Estimates, from a fitted model

Students should remember that CuSrSbSe$_3$ has an ML-estimated smallest direct gap of 1.16 eV.